Calculated results with some random noise added

monoclinic Ga2O3, substitutional tin on the gallium site neighboring substitutional zirconium on the gallium site by approximate HSE06 hybrid DFT → binding energy (energy cost of separating the pair) for neutral defects -0.46 eV
4H-SiC in P63mc, S on C's site next to Ti on Si's site by approximate HSE06 hybrid DFT → (2+/+) level relative to the valence band maximum 1.93 eV